Rough figures, taken from calculations and perturbed at random

approximate HSE06 predicts that S in interstitial configuration carrying total charge +2 in polar orthorhombic HfO2 has a kinetic barrier to long-range diffusion (along [0 0 1]) of 1.32 eV.
approximate r2SCAN gives the Ga_Mo–V_Mo complex in bcc Mo a diffusion barrier (in all three dimensions) of 1.59 eV.
approximate r2SCAN predicts that Cu atom at an interstitial site carrying total charge +2 in SnO2 (rutile, unpaired electrons: 1) has an energy barrier for diffusion (excluding formation) (along [0 0 1]) of 0.66 eV.
approximate r2SCAN predicts that diffusing Au interstitials in charge state -1 in cuprite Cu2O (remark: The lowest form's or the saddle's largest moves, in the smaller cell and then in HSE06, add up to over 0.8 Å, so HSE06's value is less sure) has a hopping barrier for long-range diffusion (in all three dimensions) of 0.54 eV.
approximate r2SCAN gives S migration by the interstitial mechanism in Ga2O3 (C2/m) (β-phase, charge +2) a long-range migration barrier (along [0 1 0]) of 1.12 eV.
approximate r2SCAN predicts that Mg on interstitial sites in charge state +2 in InP (zinc-blende) has a migration energy (in all three dimensions) of 1.16 eV.
approximate r2SCAN predicts that the +1 state of N_O + V_O complex in bixbyite Y2O3 has a kinetic barrier to long-range diffusion (in all three dimensions) of 1.43 eV.
approximate r2SCAN gives Ta migration by the interstitial mechanism in Sc2O3 (Ia-3) (bixbyite, charge +2, unpaired electrons: 3) (remark: If the spin changes on the way, to 1 unpaired electrons, the barrier in r2SCAN could be as low as 2.02 eV; If the spin changes on the way, to 1 unpaired electrons, the barrier in HSE06 could be as low as 2.12 eV) a hopping barrier for long-range diffusion (in all three dimensions) of 1.77 eV.
approximate HSE06 gives the Ta interstitial carrying total charge +1 in SiGe, ordered as zinc blende (the real alloy is random) (unpaired electrons: 2) a migration enthalpy (in all three dimensions) of 2.19 eV.
approximate HSE06 gives diffusing Sn interstitials [0] in Si (Fd-3m) (diamond-cubic) (remark: In r2SCAN a form with the displaced host atom further from the guest, or the host further rearranged, lies up to 0.1 eV below the lowest compact form) an activation energy for migration (in all three dimensions) of 0.84 eV.
approximate r2SCAN predicts that In_Zn with a neighbouring V_Zn carrying total charge -1 in zinc-blende ZnS has a long-range migration barrier (in all three dimensions) of 1.07 eV.
approximate r2SCAN predicts that interstitial sulfur diffusion in SiC (P63mc) (4H, charge +2, unpaired electrons: 2) (remark: The search reached its limit of time before it had tried every likely hop, so a lower path is likelier than usual; In r2SCAN, with 0 unpaired electrons, a form that isn't compact lies up to 1.0 eV below the one that the barrier counts from; In r2SCAN, in the spin of this record, a form with the displaced host atom further from the guest, or the host further rearranged, lies up to 0.4 eV below the lowest compact form; If the spin changes on the way, to 0 unpaired electrons, the barrier in r2SCAN could be as low as 2.37 eV; If the spin changes on the way, to 0 unpaired electrons, the barrier in HSE06 could be as low as 2.30 eV) has a migration enthalpy (within the (0 0 1) plane) of 2.57 eV.
approximate r2SCAN gives Si in interstitial configuration in the +4 charge state in ZnO (P63mc) (wurtzite) a migration energy (within the (0 0 1) plane) of 2.59 eV.
approximate HSE06 gives Ga(i) in the +1 charge state in Hf0.5Zr0.5O2 in hafnia's polar orthorhombic form, with Hf and Zr in alternate (001) planes a migration energy (along [1 0 0]) of 1.83 eV.
approximate HSE06 gives F in interstitial configuration, q = -1 in Al2O3 (corundum) an activation energy for migration (in all three dimensions) of 2.37 eV.
approximate HSE06 predicts that Zn on interstitial sites, q = 0 in Ge (diamond-cubic) (remark: At the lowest form or the saddle a carrier is only weakly bound, and spreads over much of the supercell) has a rate-limiting migration barrier (in all three dimensions) of 1.47 eV.
approximate HSE06 gives Ni migration by the interstitial mechanism in GaN (P63mc) (wurtzite, charge +2, unpaired electrons: 2) a migration barrier (within the (0 0 1) plane) of 1.35 eV.
approximate HSE06 gives interstitial Mo diffusion in WSe2 (P63/mmc) (bulk 2H, charge +2, unpaired electrons: 4) (remark: r2SCAN's barrier changed by -0.13 eV from the smaller supercell to the larger, so it may not be converged in the cell's size) a diffusion barrier (within the (0 0 1) plane) of 0.44 eV.
approximate r2SCAN gives the Au interstitial in the +1 charge state in zinc-blende GaSb a migration energy (in all three dimensions) of 0.18 eV.
approximate HSE06 gives interstitially diffusing Ge in charge state +2 in Si3N4 (β-phase) a kinetic barrier to long-range diffusion (along [0 0 1]) of 0.26 eV.
approximate r2SCAN gives vanadium hopping between interstitial positions in hexagonal lanthanum oxide (q=+5) (remark: The lowest form's or the saddle's largest moves, in the smaller cell and then in HSE06, add up to over 0.8 Å, so HSE06's value is less sure) a migration barrier (within the (0 0 1) plane) of 1.71 eV.
approximate r2SCAN predicts that Ag(Ni) diffusing via V(Ni) in NiSi (orthorhombic) has a kinetic barrier to long-range diffusion (in all three dimensions) of 2.7 eV.
approximate r2SCAN predicts that mobile interstitial Pt in charge state 0 in CaF2 (Fm-3m) (fluorite-type) has a long-range migration barrier (in all three dimensions) of 0.93 eV.
approximate HSE06 predicts that Zn-site Ca with an adjacent Zn vacancy [-2] in ZnTe (zinc-blende) has a diffusion barrier (in all three dimensions) of 1.48 eV.
approximate r2SCAN gives Cl hopping via vacancies in ZrSiO4 (I41/amd) (zircon-type, on O's site, paired with a vacancy of O, charge +1) (remark: At the highest saddle the closed shell isn't the lowest electronic state) a migration barrier (in all three dimensions) of 3.96 eV.
approximate HSE06 predicts that the interstitial Al atom in the +3 charge state in hafnon, HfSiO4 has a rate-limiting migration barrier (along [0 0 1]) of 0.18 eV.
approximate HSE06 predicts that Se_S bound to a nearest-neighbour S vacancy in the 0 charge state in MoS2 (P63/mmc) (bulk 2H) (remark: At the highest saddle the closed shell isn't the lowest electronic state; If the spin changes on the way, to 2 unpaired electrons, the barrier in r2SCAN could be as low as 2.49 eV; If the spin changes on the way, to 2 unpaired electrons, the barrier in HSE06 could be as low as 2.41 eV) has a kinetic barrier to long-range diffusion (within the (0 0 1) plane) of 3.18 eV.
approximate r2SCAN predicts that vacancy-assisted N on P sites (with V_P) in charge state +1 in zinc-blende GaP (remark: At the lowest form or the saddle a carrier is only weakly bound, and spreads over much of the supercell) has a migration barrier (in all three dimensions) of 2.68 eV.